Task: estimate the ML-PBEsol result for the (101̄1) surface of Ta₂LaIn₃ (space group P6₃/mmc).
Answer: work function 3.84 eV

Q: What does ML-r2SCAN give for amorphous P20S44Te36 (remark: a learned potential made the glass)?
A: The static dielectric constant is 16.9.

Q: What does ML-r²SCAN+rVV10 give for monolayer BiOCl on Ti(10-11)?
A: The unrelaxed work of separation is 5.30 J/m².

Task: estimate the ML-HSE06 result for GeAsTeS glass (atomic ratio Ge:As:Te:S = 32:20:36:12) (remark: a learned potential made the glass).
Answer: predicted gap without tail states 1.44 eV

Task: estimate the ML-r2SCAN result for Zn–Si–Hf–O–N glass (30.6 at.% Zn, 11.6 at.% Si, 4.2 at.% Hf, 37.1 at.% O and 16.6 at.% N) (remark: a learned potential made the glass).
Answer: static dielectric constant 12.3

Task: estimate the ML-r²SCAN+U result for MnPtTeO₆ (space group P3̄1c).
Answer: energy of formation -1.25 eV/atom

Q: What does ML-HSE06+SOC give for ZnₓCd₁₋ₓSe (x = 0.375)/Al₀.₃₇₅Ga₀.₆₂₅As₀.₂₅P₀.₇₅ on a (001) InP substrate (remark: this method failed a lab check)?
A: The hole barrier from the first layer into the second is -0.61 eV.

Q: What does ML-r²SCAN+U and HSE06 give for BaLaTiBiO₆ (space group P2₁/m)?
A: The electronic permittivity is 4.65.

Q: What does ML-r2SCAN give for the (100) surface of La₄InGe₃ (space group Pmm2)?
A: The surface energy is 0.86 J/m2.

Task: estimate the ML-HSE06+SOC result for GaN/GaAs₁₋ₓPₓ (x = 0.1875) on a (001) GaAs substrate (remark: this method failed a lab check).
Answer: electron barrier from the first layer into the second -0.02 eV

Task: estimate the ML model of a dielectric-dependent hybrid+SOC result for AgTaO₃/AgTaO₃ on a (001) LSAT substrate (remark: this method failed a lab check).
Answer: hole barrier from the first layer into the second 0.04 eV

Task: estimate the ML-r²SCAN+rVV10 result for KTc₃As₂ (space group C2/m).
Answer: energy of formation -0.31 eV/atom